Task: estimate the ML-r2SCAN+rVV10 result for Sc(0001) deposited on ZrSiO4(100) (remark: this method failed a lab check).
Answer: ideal work of separation 1.8 J/m²